Q: What does ML-r2SCAN+rVV10 give for a-Sn$_{48}$Ga$_{16}$Ge$_{23}$S$_{13}$ (remark: a learned potential made the glass)?
A: The Young's modulus is 58 GPa.